Surrogate-model predictions

## hexagonal Tc(10-10)/hexagonal Lu(10-10) junction
surrogate r2SCAN+rVV10 results
W_sep: 4.16 J m⁻²

## hexagonal YCuO2(11-20)/cubic InP(100) junction
surrogate r2SCAN+rVV10 results
W_sep: 1.26 J m⁻²